Cs4Er2InScCl12 in P-1, No. 2 | ML-HSE06 hybrid DFT (remark: 4f levels left out) | estimated band gap: 3.6 eV
K6SrCl8 in Fm-3m, No. 225 | ML-HSE06 hybrid DFT | estimated band gap: 6.7 eV
Ca3LaY8Se12 in P1, No. 1 | ML-HSE06 hybrid DFT | estimated band gap: 0.0 eV
La3PO3 in R-3, No. 148 | ML-HSE06 hybrid DFT | estimated band gap: 1.7 eV
MnO(AsO4) in Cc, No. 9 | ML-DD-r2SCANH with spin-orbit coupling | estimated band gap: 3.0 eV
C18H16SnNa2O16 in P-1, No. 2 | ML-HSE06 hybrid DFT | estimated band gap: 3.5 eV
rubidium hexafluoroplatinate(IV) (Rb2PtF6) in P-3m1, No. 164 | ML-HSE06 hybrid DFT | estimated band gap: 4.9 eV
GaIn(BO3)2 in R-3, No. 148 | ML-DD-r2SCANH with spin-orbit coupling | estimated band gap: 7.0 eV
K2YUSe4 in P2/m, No. 10 | ML-HSE06 hybrid DFT | estimated band gap: 0.8 eV
LiRbF4 in C2/c | ML-HSE06 hybrid DFT | estimated band gap: 3.9 eV
Mn3Ga13Ge7 in Pm-3m, No. 221 | ML-DD-r2SCANH | estimated band gap: 0.3 eV
In5B7Pb14Se34 in P-6m2 | ML-HSE06 hybrid DFT | estimated band gap: 1.2 eV
Cs4Ca6Bi2Te2S9 in P3m1, No. 156 | ML-HSEsol | estimated band gap: 1.5 eV
strontium dibromide (SrBr2) in Pnma, No. 62 | ML-HSE06 hybrid DFT | estimated band gap: 5.6 eV
CaSnTeO6 in P312 | ML-DD-RSH-CAM with spin-orbit coupling | estimated band gap: 6.5 eV
RbPuTl3Cr2Br6F8 in P1, No. 1 | ML-HSE06 hybrid DFT | estimated band gap: 2.0 eV
caesium tetrachlorocobaltate (Cs2CoCl4) in P21/c, No. 14 | ML-HSE06 hybrid DFT | estimated band gap: 4.8 eV
ScNb3Se3S3 in I-42m, No. 121 | ML-HSE06 hybrid DFT | estimated band gap: 0.6 eV
La5Y10Al2Ga3O30 in R3, No. 146 | ML-HSE06 hybrid DFT | estimated band gap: 5.6 eV
(OH2)(SH5) in Pnma, No. 62 | ML-HSE06 hybrid DFT | estimated band gap: 5.7 eV
K2La6OsI12 in P1, No. 1 | ML-HSE06 hybrid DFT | estimated band gap: 0.7 eV
PbCu2O4 in I41/a, No. 88 | ML-HSE06 hybrid DFT | estimated band gap: 1.2 eV
Cd2InGaHg2O7 in P1, No. 1 | ML-HSE06 hybrid DFT | estimated band gap: 1.6 eV
CaBi2S2F4 in I4/mmm | ML-HSE06 hybrid DFT | estimated band gap: 2.4 eV